According to ML-r²SCAN+rVV10, YLiTe2 in P-42_1m has an electron mass (in the ab plane) of 0.51 m_e.